Estimates for ideal, clean interfaces

P4/nmm NdSF(001) on R3m MoS2(0001) by ML-r²SCAN+rVV10 -> interfacial work of separation 0.31 J m-2
Ba3MgNb2O9(11-20) covered by Ru(0001) by ML-r²SCAN+rVV10 (remark: this method failed a lab check: work of separation) -> interfacial work of separation 1.47 J m-2
Ru(0001) on matlockite-type LaOCl(001) by ML-r²SCAN+rVV10 (remark: this method failed a lab check: a work of adhesion's change between two substrates) -> interfacial work of separation 0.86 J m-2
Zn(0001) on calcium hexaboride-type LaB6(111) by ML-r²SCAN+rVV10 (remark: this method has passed no lab check, and failed one on pairs that react) -> interfacial work of separation 1.14 J m-2
Fm-3m LaMg3(110) on Pm-3m SrZrO3(110) by ML-r²SCAN+rVV10 (remark: this method failed a lab check: work of separation) -> interfacial work of separation 1.42 J m-2
F-43m GaP(111)B on Fm-3m Li2Te(111) by ML-r²SCAN+rVV10 -> interfacial work of separation 0.68 J m-2
V2O5(001) covered by TbTe(100) by ML-r²SCAN+rVV10 (remark: this method failed a lab check: work of separation) -> interfacial work of separation 2.12 J m-2
Li2O(111) covered by AuSn(0001) by ML-r²SCAN+rVV10 (remark: this method failed a lab check: work of separation) -> interfacial work of separation 0.59 J m-2
MgF2(100) covered by Ta3S2(010) by ML-r²SCAN+rVV10 (remark: this method failed a lab check: work of separation) -> interfacial work of separation 0.52 J m-2
CsAgO(110) covered by TiSe2(0001) by ML-r²SCAN+rVV10 (remark: this method failed a lab check: work of separation) -> interfacial work of separation 0.4 J m-2
Pnma Li3PO4(100) on Fdd2 Ba3P4(010) by ML-r²SCAN+rVV10 -> interfacial work of separation 0.4 J m-2
cubic CsPbBr3(100) covered by PaAs(100) by ML-r²SCAN+rVV10 (remark: this method failed a lab check: work of separation) -> interfacial work of separation 1.1 J m-2
TaSe3(001) covered by HgIn(01-12) by ML-r²SCAN+rVV10 -> interfacial work of separation 0.77 J m-2
PtGe(001) covered by Zn(0001) by ML-r²SCAN+rVV10 -> interfacial work of separation 1.73 J m-2
CaCN2(01-12) covered by TiGa3(112) by ML-r²SCAN+rVV10 (remark: this method failed a lab check: work of separation) -> interfacial work of separation 0.83 J m-2
Rh(100) covered by Cu15Si4(110) by ML-r²SCAN+rVV10 -> interfacial work of separation 4.32 J m-2
P63/m AcCl3(10-10) on R-3c ScBO3(10-14) by ML-r²SCAN+rVV10 -> interfacial work of separation 0.83 J m-2
Ag(111) covered by Pd2Si(0001) by ML-r²SCAN+rVV10 -> interfacial work of separation 2.24 J m-2
Pd(001) on Ta-terminated ε-Fe2N-type Ta2N(0001) by ML-r²SCAN+rVV10 (remark: this method has passed no lab check, and failed one on pairs that react) -> interfacial work of separation 5.96 J m-2
LaPt2(100) covered by WB(112) by ML-r²SCAN+rVV10 -> interfacial work of separation 3.02 J m-2
Zn(0001) on ruthenium diboride-type RuB2(110) by ML-r²SCAN+rVV10 (remark: this method has passed no lab check, and failed one on pairs that react) -> interfacial work of separation 1.94 J m-2
Cmcm LaRh(010) on P4/mmm TiAlN2(001) [rock salt (100)] by ML-r²SCAN+rVV10 -> interfacial work of separation 2.12 J m-2
PdGa(110) covered by ScSi(010) by ML-r²SCAN+rVV10 -> interfacial work of separation 2.82 J m-2
BP(110) covered by ZrTe(10-10) by ML-r²SCAN+rVV10 (remark: this method failed a lab check: work of separation) -> interfacial work of separation 0.33 J m-2